Task: estimate the ML-DFT (r2SCAN) result for Ni<sub>0.52</sub>Zr<sub>0.48</sub> glass (remark: a learned potential made the glass).
Answer: formation energy -0.31 eV atom⁻¹

Q: What does ML-DFT (r2SCAN) give for Ag2 Rh1 Si1 (#38)?
A: The estimated band gap is 0.00 eV.

Q: What does ML-hybrid DFT (HSE06) give for AgFe3(SO4)2(OH)6 (R-3m)?
A: The optical dielectric constant is 3.28.

Task: estimate the ML-r2SCAN with HSE06 band edges result for a S atom occupying a F lattice site in F7 Sr1 Ta1 (#11) (in the growth that favours it most) (remark: further charges may be stable).
Answer: defect formation enthalpy with the Fermi energy at midgap 2.27 eV

Task: estimate the ML-hybrid DFT (HSE06) result for amorphous As<sub>0.2</sub>Te<sub>0.55</sub>Se<sub>0.25</sub> (remark: a learned potential made the glass).
Answer: estimated band gap E<sub>g</sub> excluding band-tail states 1.41 eV

Q: What does ML-DFT (r2SCAN) give for an Al3 As4 In1(102) slab (#121)?
A: The VBM depth below vacuum is 5.54 eV.

Task: estimate the ML-DFT (r2SCAN) result for MgV2O6 (P-3).
Answer: hole effective mass 3.12 m_e

Q: What does ML-r2SCAN on a learned potential's paths give for Sb migration by the interstitial mechanism in CdSb2O4 (P42/mbc) (charge: 2, path: the easiest)?
A: The activation energy for migration is 0.54 eV.

Task: estimate the ML-r2SCAN+rVV10 result for a B2 H4 Na2 O8(101) slab (#14).
Answer: VBM depth below vacuum 5.58 eV

Q: What does ML-DFT (r2SCAN) give for Sc<sub>3</sub>RuC<sub>4</sub> on top of ZnS(110)?
A: The interface energy is -0.78 J/m^2.

Q: What does ML-r2SCAN+U give for N2 O5 Pd4 (#7)?
A: The estimated band gap is 0.16 eV.

Q: What does ML-HSE06 + spin-orbit coupling give for the In<sub>0.5625</sub>Ga<sub>0.4375</sub>As<sub>0.8125</sub>Sb<sub>0.1875</sub>/In<sub>x</sub>Ga<sub>1−x</sub>As (x = 0.75) heterojunction, strained to In<sub>0.375</sub>Al<sub>0.625</sub>As (001) (remark: this method failed a lab check)?
A: The conduction band offset of In<sub>0.75</sub>Ga<sub>0.25</sub>As with respect to In<sub>0.5625</sub>Ga<sub>0.4375</sub>As<sub>0.8125</sub>Sb<sub>0.1875</sub> is -0.16 eV.

Q: What does ML-DFT (r2SCAN) give for a Cu2 Sc7 Te2(001) slab (#10)?
A: The E<sub>ads</sub>(O) from r2SCAN is -3.78 eV.

Q: What does ML-r2SCAN and r2SCAN+rVV10 give for LuAgTe2 (P-421m)?
A: The static ε<sub>r</sub> is 17.7.

Task: estimate the ML-r2SCAN+rVV10 with HSE06 band edges result for ZrS<sub>3</sub> monolayer supported on NiTe<sub>2</sub> (remark: this method failed a lab check).
Answer: electron injection barrier 0.19 eV

Q: What does ML-r2SCAN+rVV10 give for an Er2 O14 S1 Te4(001) slab (#2) (remark: 4f levels left out)?
A: The VBM depth below vacuum is 6.44 eV.

Q: What does ML-r2SCAN+rVV10 give for Tl2CdSnSe4 (I-42m)?
A: The hole effective mass is 0.53 m_e.

Task: estimate the ML-DFT (r2SCAN) result for the V–Rh exchange defect in Co4 Ir2 Rh15 V1 (#146) (charge: 0).
Answer: formation energy of a close antisite pair 0.00 eV

Q: What does ML-DFT (r2SCAN) give for an As3 Ca2 In1 Mn7(101) slab (#119)?
A: The E<sub>surf</sub> is 1.00 J/m^2.

Task: estimate the ML-r2SCAN+rVV10 result for U(C<sub>2</sub>O<sub>4</sub>)<sub>2</sub>·2H<sub>2</sub>O (#15).
Answer: estimated band gap 1.23 eV

Q: What does ML-r2SCAN with HSE06 band edges give for HfGa3 on 6H-SiC(000-1) (remark: this method failed a lab check)?
A: The electron injection barrier is 1.64 eV.

Q: What does ML-r2SCAN+rVV10 give for amorphous In<sub>0.23</sub>Te<sub>0.47</sub>S<sub>0.3</sub> (remark: a learned potential made the glass)?
A: The dens. is 5.19 g cm⁻³.

Task: estimate the ML-DFT (r2SCAN) result for a pyrochlore Sm<sub>2</sub>Pt<sub>2</sub>O<sub>7</sub>(311) slab (remark: 4f levels left out).
Answer: VBM depth below vacuum 4.66 eV

Task: estimate the ML-DFT (PBEsol) result for B3 Hf3 In3 Ru5 Zr3 (#217).
Answer: formation enthalpy -0.56 eV atom⁻¹

Q: What does ML-r2SCAN+rVV10 give for Cs2 P2 Rb2 Zn1 (#166)?
A: The hole effective mass is 1.49 m_e.

Q: What does an ML model of a dielectric-dependent hybrid + spin-orbit coupling give for the β-Al<sub>x</sub>In<sub>1−x</sub>GaO<sub>3</sub> (x = 0.75)/β-Al<sub>0.25</sub>In<sub>0.5</sub>Ga<sub>1.25</sub>O<sub>3</sub> heterojunction, strained to β-Al<sub>1.5</sub>In<sub>0.5</sub>O<sub>3</sub> (001) (remark: this method failed a lab check)?
A: The conduction band offset of β-Al<sub>0.25</sub>In<sub>0.5</sub>Ga<sub>1.25</sub>O<sub>3</sub> with respect to β-Al<sub>0.75</sub>In<sub>0.25</sub>GaO<sub>3</sub> is -0.62 eV.

Task: estimate the ML-r2SCAN+rVV10 result for a neutral Cd vacancy defect in Cd1 Li2 Se4 Si1 (#31) (Cd-rich).
Answer: formation energy 3.50 eV

Q: What does ML-DFT (r2SCAN) give for an Au<sub>3</sub>Hf/HfO<sub>2</sub> stack, with 7 interfacial O atoms per nm² (remark: a learned potential made the glass)?
A: The unrelaxed W<sub>sep</sub> is 4.40 J/m^2.

Task: estimate the ML-r2SCAN+rVV10 with HSE06 band edges result for Cu(001) deposited on fluorite-type CaF<sub>2</sub>(110).
Answer: electron injection barrier 4.24 eV

Task: estimate the ML-DFT (r2SCAN) result for C1 Mo3 N8 Nb2 Ti4 (#2).
Answer: estimated band gap 0.00 eV

Q: What does ML-DFT (r2SCAN) give for Ca2 N2 Zn1 (#139)?
A: The hole effective mass is 0.94 m_e.

Q: What does ML-DFT (r2SCAN) give for EuTiCr3As5 (P-6m2)?
A: The Drude plasma energy ħΩ_p is 1.97 eV.